Learned estimates of DFT results for possibly hypothetical materials (not simulated directly).

RhSF in P3m1 by ML-r2SCAN+rVV10 and r2SCAN -> largest thickness coupling k2 2.46 %
magnesium lithium tungsten oxide (Mg$_{2}$LiWO$_{6}$) in P1 by ML-r2SCAN+U and HSE06 -> largest thickness coupling k2 8.74 %
ZnNi2WO6 in R3 by ML-r2SCAN+U and HSE06 -> largest thickness coupling k2 21.61 %
Cu4CeSe4 in P3212, No. 153 by ML-DFT (r2SCAN) -> largest thickness coupling k2 0.05 %
Mg$_{2}$SbO$_{3}$(AsO$_{4}$) in Cm by ML-r2SCAN+U and HSE06 -> largest thickness coupling k2 7.42 %
lithium magnesium titanium sulfide (Li$_{2}$MgTiS$_{4}$) in I$\bar{4}$2m by ML-DFT (r2SCAN) -> largest thickness coupling k2 0.83 %
lanthanum titanium tantalum oxide (LaTiTaO$_{6}$) in C2 by ML-DFT (r2SCAN) -> largest thickness coupling k2 0.11 %
beryllium tungsten nitride (Be$_{3}$WN$_{4}$) in Pmn2$_{1}$ by ML-DFT (r2SCAN) -> largest thickness coupling k2 1.27 %